ML-r²SCAN gives amorphous Au62Mg38 (remark: a learned potential made the glass) a formation energy of -0.53 eV/atom. an ML model of the study of adsorption in HSE06 (starting from r²SCAN's structures) predicts that the (100) surface of Sr₂YPbN in P4/mmm has an adsorption energy of S by HSE06 of -2.94 eV. ML-r²SCAN+rVV10 gives the orthorhombic PdGe(111)/rhombohedral ZnTiO₃(101̄4) interface (remark: this method failed a lab check) a work of separation of 0.96 J/m². ML-HSE06 gives Li2Cu(CO3)2 in P21/c a formation energy of -1.58 eV per atom. ML-r²SCAN predicts that BaSrNb4O12 in P-1 has an electronic permittivity by r2SCAN of 4.57. an ML model of the study of adsorption in HSE06+D4 (starting from r²SCAN+rVV10's structures) gives the (0001) surface of La2Gd4O9 in P-3m1 an adsorption energy of CO by HSE06+D4 of -0.42 eV. ML-r²SCAN with HSE06 band edges predicts that a N atom occupying a S lattice site (NS) in Li₄SiS₄ (lithium orthothiosilicate) in Cmcm (at the chemical potential limit most favorable to the defect) (remark: further charges may be stable) has a formation energy with Fermi level in mid gap of 2.02 eV. ML-r²SCAN predicts that Na2LaYS4 in C2/m has a static dielectric constant of 14.4.